Estimated by a model fitted to DFT

## I-42d CuAlS2(101) on C2/c GdNbO4(110)
estimated r2SCAN+rVV10 results
work of separation W_sep: 1.3 J/m2

## Ru(101̄0)/TiSb₂(101) stack
estimated r2SCAN+rVV10 results
work of separation W_sep: 3.6 J/m2

## BiTi₈O₇(010)/In₆S₇(001) stack
estimated r2SCAN+rVV10 results
remark: this method failed a lab check: work of separation
work of separation W_sep: 0.9 J/m2

## Ti₅Al₂C₃(0001)/HfMo₂(111) stack
estimated r2SCAN+rVV10 results
work of separation W_sep: 5.3 J/m2

## LiZnN(100)/Gd₂Ti₂O₇(100) stack
estimated r2SCAN+rVV10 results
work of separation W_sep: 1.7 J/m2

## Fd-3m LaRh2(111) on Pmmn Cu3Sn(100)
estimated r2SCAN+rVV10 results
work of separation W_sep: 2.6 J/m2

## Pm-3m Sc3InN(100) on Fm-3m Al(110)
estimated r2SCAN+rVV10 results
work of separation W_sep: 2.1 J/m2

## Yb₃Si₅(101̄1)/Mo(100) stack
estimated r2SCAN+rVV10 results
work of separation W_sep: 4.1 J/m2

## Sb₂Se₃(101)/tetragonal PbTiO₃(100) stack
estimated r2SCAN+rVV10 results
work of separation W_sep: 0.3 J/m2

## Nb₄O₅(100)/Nb₂AlC(0001) stack
estimated r2SCAN+rVV10 results
work of separation W_sep: 3.8 J/m2

## Co(0001) deposited on W-ended WC(0001)
estimated r2SCAN+rVV10 results
remark: this method has passed no lab check, and failed one on pairs that react
work of separation W_sep: 5.4 J/m2

## V(110)/fcc Co(100) stack
estimated r2SCAN+rVV10 results
work of separation W_sep: 6 J/m2

## Ni₂In₃(0001)/Zr₃Al₃C₅(0001) stack
estimated r2SCAN+rVV10 results
work of separation W_sep: 1.9 J/m2

## YPt₃(110)/Mg(101̄1) stack
estimated r2SCAN+rVV10 results
work of separation W_sep: 4 J/m2

## Al₃Sc(111) deposited on Pd₂Si(112̄1)
estimated r2SCAN+rVV10 results
remark: this method has passed no lab check, and failed one on pairs that react
work of separation W_sep: 2.8 J/m2

## IrGe(011)/Cu₃Sn(100) stack
estimated r2SCAN+rVV10 results
work of separation W_sep: 2.4 J/m2